Predictions of a model fitted to DFT for known or invented materials (not first-principles results)

Al₄As₃P [I4̄2m] was studied in ML-r2SCAN meta-GGA, where its electronic permittivity by r2SCAN equals 8.0.
Within ML-r2SCAN+rVV10, Y₄Gd₆Li₅Te₁₅I₅ [Fd3̄m] is found to have a formation energy of -1.57 eV/atom.
Ca₅₂Ti₂₄Si₂₄ metallic glass (at.%, density 2.343 g/cm³) was studied in ML-r2SCAN meta-GGA (remark: a learned potential made the glass), where its static dielectric constant equals 15.1.
Within ML-r2SCAN+rVV10 with HSE06 band edges, NaInSe₂(011̄2) [R3̄m] with a MgTi₂O₅(001) [Cmcm] overlayer is found to have a valence offset (film less substrate) of -0.79 eV.
MgRb₂S₂ [Ibam] was studied in ML-r2SCAN+rVV10, where its mean electron effective mass equals 0.31 m_e.
Within ML-r2SCAN meta-GGA, a-SiO₂–MgO–Al₂O₃ (57.6 mol% SiO₂, 37.7 mol% MgO, 4.7 mol% Al₂O₃) (remark: a learned potential made the glass) is found to have a predicted gap with tail states of 4.32 eV.
Interstitial Sb in YSbO4 [I41/amd] was studied in ML-HSE06 hybrid DFT (remark: further charges may be stable), where its transition level above valence band (0/-1) equals 3.87 eV.
Within ML-r2SCAN meta-GGA, ScFrO₂ [I4̄2d] is found to have a mean electron effective mass of 0.43 m_e.
Within ML-r2SCAN meta-GGA, Ir₁₃Fe₃ [Amm2] (remark: without LO-TO splitting) is found to have a highest zone-center phonon frequency of 236 cm-1.
the Mn₂VZr₂(0001) surface [R3̄m] was studied in an ML model of the study of adsorption in HSE06+D4 (starting from r2SCAN's structures), where its adsorption energy of S by HSE06+D4 equals -3.74 eV.
Within ML-r2SCAN with HSE06 band edges, a native O interstitial in CaGeO₃ [R3̄] (remark: further charges may be stable) is found to have a transition level above valence band (+1/0) of 1.35 eV.
Within ML-r2SCAN meta-GGA, a neutral Ge monovacancy in CoCe₃Ge₃ [Imm2] (Ge-rich) is found to have a formation energy of 2.12 eV.